Machine-learning estimates, not calculations

When Pm-3m YMg(100) on top of P4/mmm SrNb4O6(001) is calculated with ML-estimated r²SCAN+rVV10, the separation work is 2.14 J m⁻².

When Pm-3n Mo3Si(111) on top of R-3m RbErS2(0001) is calculated with ML-estimated r²SCAN+rVV10 (remark: this method failed a lab check: work of separation), the separation work is 0.41 J m⁻².

When Fm-3m Pt(100) on top of P-4m2 Si3Ge(210) [diamond structure (310)] is calculated with ML-estimated r²SCAN+rVV10 (remark: this method failed a lab check: work of separation), the separation work is 4.66 J m⁻².

When AlF3(11−20) covered by NiAl(110) is calculated with ML-estimated r²SCAN+rVV10 (remark: this method failed a lab check: a work of adhesion's change between two substrates), the ideal work of separation (W_sep) is 0.52 J m⁻².

When P6/mmm TiB2(0001) on top of Pnma YCuS2(001) is calculated with ML-estimated r²SCAN+rVV10 (remark: this method failed a lab check: work of separation), the separation work is 2.59 J m⁻².

When I4/mmm WSi2(001) on Pnna GeAsSe(001) is calculated with ML-estimated r²SCAN+rVV10 (remark: this method failed a lab check: work of separation), the separation work is 0.72 J m⁻².

We ran ML-estimated r²SCAN+rVV10 on Cmce KO(110) on top of R-3m KSmS2(10-11) and found that its separation work is 0.61 J m⁻².

We ran ML-estimated r²SCAN+rVV10 on Pnma LaGaO3(001) on Fm-3m Mg2Ge(110) and found that its separation work is 1.65 J m⁻².